Compound & Space group & Theory & Mean ε2 over 800–2500 nm (interband only, no Drude term) \\
\hline
tetragonal Hf$_{3}$Mg$_{2}$Ru & P4/mmm, #123 & ML-r2SCAN & 36.9 \\